- Ga14Co6Ge29Bi2Te27Rh2 [P-1]: ML-DFT-r2SCAN cohesive energy 3.4 eV/atom
- Be<sub>4</sub>CdSe<sub>5</sub> [P3m1]: ML-r2SCAN+rVV10 cohesive energy 3.9 eV/atom
- Hf2MnBBi [P4/m]: ML-r2SCAN+rVV10 cohesive energy 5.6 eV/atom
- As<sub>4</sub>Pd<sub>4</sub>Ti<sub>3</sub> [I-42m]: ML-DFT-r2SCAN cohesive energy 4.5 eV/atom
- Au<sub>9</sub>MgSr<sub>2</sub>Zn<sub>2</sub> [I4/mmm]: ML-DFT-r2SCAN cohesive energy 3.3 eV/atom
- FeSi<sub>7</sub>Ti<sub>2</sub>Zr<sub>4</sub> [C2]: ML-DFT-r2SCAN cohesive energy 5.7 eV/atom
- C<sub>2</sub>SiTe<sub>4</sub> [R-3m]: ML-r2SCAN+rVV10 cohesive energy 3.8 eV/atom
- Ag<sub>2</sub>Ga<sub>20</sub>Ni<sub>5</sub>Zn<sub>3</sub> [Pca2<sub>1</sub>]: ML-DFT-r2SCAN cohesive energy 3.1 eV/atom
- Hf<sub>2</sub>NaSn<sub>2</sub>V [P-6m2]: ML-DFT-r2SCAN cohesive energy 4.4 eV/atom
- Al<sub>9</sub>Au<sub>5</sub>Ca<sub>10</sub>Mg<sub>6</sub> [Pmn2<sub>1</sub>]: ML-DFT-r2SCAN cohesive energy 3.1 eV/atom
- Sr3Fe3IrSO10 [P21/m]: ML-DFT-r2SCAN cohesive energy 5.2 eV/atom
- Ag4Zn2Ge [I4/mmm]: ML-DFT-r2SCAN cohesive energy 2.5 eV/atom